CaGe on c-BN(001); ML-r2SCAN with HSE06 band edges (remark: this method failed a lab check); electron barrier 2.91 eV
Si (110)–PtGa2 interface; ML-r2SCAN with HSE06 band edges (remark: this method failed a lab check); electron barrier 0.71 eV
β-Ga2O3 (010)–AuGa2 interface; ML-r2SCAN with HSE06 band edges (remark: this method failed a lab check); electron barrier 0.65 eV
AlN (0001)–LaSn3 interface; ML-r2SCAN with HSE06 band edges (remark: this method failed a lab check); electron barrier 2.33 eV
Si (100)–NbRh interface, with S segregation; ML-r2SCAN with HSE06 band edges (remark: this method failed a lab check); electron barrier 0.48 eV
ZnSe (001)–LaPd5 interface; ML-r2SCAN with HSE06 band edges (remark: this method failed a lab check); electron barrier 0.94 eV
ZnS (001)–ScGa interface; ML-r2SCAN with HSE06 band edges (remark: this method failed a lab check); electron barrier 0.90 eV
CoSi2 on 6H-SiC(000-1); ML-r2SCAN with HSE06 band edges (remark: this method failed a lab check); electron barrier 1.12 eV
4H-SiC (0001)–CoIn3 interface; ML-r2SCAN with HSE06 band edges (remark: this method failed a lab check); electron barrier 1.19 eV
diamond (100)–Rh3Se8 interface; ML-r2SCAN with HSE06 band edges (remark: this method failed a lab check); electron barrier 3.95 eV
Si (100)–NiP3 interface, with In segregation; ML-r2SCAN with HSE06 band edges (remark: this method failed a lab check); electron barrier 0.33 eV
Si (100)–ScCo2 interface; ML-r2SCAN with HSE06 band edges (remark: this method failed a lab check); electron barrier 0.33 eV
ZnO (000-1)–WGe2 interface; ML-r2SCAN with HSE06 band edges (remark: this method failed a lab check); electron barrier 0.11 eV
SiGe (100)–Mo3Ge interface; ML-r2SCAN with HSE06 band edges (remark: this method failed a lab check); electron barrier 0.68 eV
O-terminated diamond (100)–Ti3Pd5 interface; ML-r2SCAN with HSE06 band edges (remark: this method failed a lab check); electron barrier 2.77 eV
Ni2In on Ga2AsSb(001); ML-r2SCAN with HSE06 band edges (remark: this method failed a lab check); electron barrier 0.15 eV
BeTe (001)–TiAl3 interface; ML-r2SCAN with HSE06 band edges (remark: this method failed a lab check); electron barrier 1.61 eV
CdSe (0001)–PtSn interface; ML-r2SCAN with HSE06 band edges (remark: this method failed a lab check); electron barrier 0.01 eV
VRh on Si(001); ML-r2SCAN with HSE06 band edges (remark: this method failed a lab check); electron barrier 0.55 eV
InAs (110)–Cu3Se2 interface; ML-r2SCAN with HSE06 band edges (remark: this method failed a lab check); electron barrier -0.34 eV
Ge (111)–NbPt2 interface; ML-r2SCAN with HSE06 band edges (remark: this method failed a lab check); electron barrier 0.66 eV
BeTe (001)–HfSn interface; ML-r2SCAN with HSE06 band edges (remark: this method failed a lab check); electron barrier 1.59 eV
Si (110)–CoSn2 interface; ML-r2SCAN with HSE06 band edges (remark: this method failed a lab check); electron barrier 0.59 eV
SiGe (110)–RhTe interface; ML-r2SCAN with HSE06 band edges (remark: this method failed a lab check); electron barrier 0.74 eV